formula  symmetry  theory  shear elastic modulus [GPa]
Ir<sub>15</sub>Ga<sub>6</sub>Zr<sub>2</sub>Hf  R-3m  ML-PBEsol  121
Rh<sub>2</sub>SO<sub>6</sub>  Pnnm  ML-r2SCAN+U  96
Pd<sub>3</sub>Cr<sub>2</sub>Ti<sub>3</sub>Se<sub>8</sub>S<sub>8</sub>  R-3m  ML-r2SCAN+rVV10  18.0
ZnRu<sub>4</sub>Ge<sub>6</sub>  I-42m  ML-r²SCAN  81